Estimates from a network trained on simulations for possibly hypothetical materials (not calculations):

WSnF6 (space group R-3, rhombohedral) by ML-HSE06 -> high-frequency dielectric constant 2.80